LaZrNbN3 (lanthanum zirconium niobium nitride) in P21/m | ML-HSE06 hybrid DFT | predicted band gap E_g 0.00 eV
Cs3Sr2PuO6 (cesium strontium plutonium oxide) in C2/m | ML-r2SCAN meta-GGA | average electron effective mass 16.1 m0
CsHgRhF6 in P312 | ML-r2SCAN meta-GGA | E_form -2.06 eV/atom
FePbCl7 (iron lead chloride) in Pnna | ML-r2SCAN+U+rVV10 | E_form -0.91 eV/atom
Li5Y3Si3 in Immm | ML-HSE06 hybrid DFT | predicted band gap E_g 0.00 eV
VCrAs4 (vanadium chromium arsenide) in Cm, (001) facet | ML-r2SCAN meta-GGA | E_vac − E_F 4.90 eV
Y2MgZn8Cd8 intermetallic in R3m, (11-20) facet | ML-DFT (PBEsol) | E_vac − E_F 4.17 eV
ordered Rb2Sn0.5Si0.5Se3 in P1 | ML-r2SCAN+rVV10 | average electron effective mass 1.33 m0
Ca3Mg2Si8W3O30 in C2/m | ML-r2SCAN meta-GGA | m_h* 6.9 m0
SrRhSb (strontium rhodium antimonide) in P-6m2, Rh/Sb site exchange, charge: 0 | ML-r2SCAN+rVV10 | close anti-site pair energy 1.68 eV
Ge2N in Pmn21, nitrogen self-interstitial | ML-r2SCAN with HSE06 band edges (remark: further charges may be stable) | E(0/+) - E_VBM 0.31 eV
RbNbB2O6 in Pmn21 | ML-HSE06 hybrid DFT | optical dielectric constant 2.98
FrTl4Cl5 in Immm, at 300 K | ML-r2SCAN+rVV10 | isotopically pure lattice thermal conductivity 0.47 W/(m K)
SiSn3O8 in Cmmm, (010) surface | ML-r2SCAN meta-GGA | E_vac − E_VBM 7.65 eV
CoBO3 in P-1 | ML-r2SCAN+U | incompressibility 86 GPa
ordered GaSi0.875Ge0.125Ni in P4/mbm | ML-r2SCAN meta-GGA | modulus of elasticity in shear 56 GPa
C4H8AgFN8 in P-1 | ML-r2SCAN meta-GGA | r2SCAN electronic dielectric constant 2.81
TiCuSb2 in P-3m1 | ML-DFT (PBEsol) | incompressibility 98 GPa
interface between BeCu and ZnS (001) | ML-r2SCAN with HSE06 band edges (remark: this method failed a lab check) | Schottky barrier height for electrons 1.22 eV
melt-quenched amorphous Ta–Si–O–N (16.7 at.% Ta, 14.8 at.% Si, 63 at.% O and 5.5 at.% N) | ML-r2SCAN meta-GGA (remark: a learned potential made the glass) | energy of formation per atom -2.75 eV/atom
orthorhombic Bi2SiO5 (100)/trigonal MgAl2C2 (0001) heterostructure | ML-r2SCAN+rVV10 with HSE06 band edges | VBO (film relative to the substrate) -2.53 eV
K3Ga3Te2S4 in C2/c | ML-HSE06 hybrid DFT | predicted band gap E_g 2.89 eV
tetragonal Ti2N (110) deposited on cubic K2Se (111) | ML-r2SCAN+rVV10 (remark: this method failed a lab check) | ideal work of separation 1.03 J m-2
SrGeO3/SrTiO3 on Sr0.5Pb0.5TiO3(001) | an ML model of a dielectric-dependent hybrid+SOC (remark: this method failed a lab check) | VBO (first layer relative to the second layer) -0.13 eV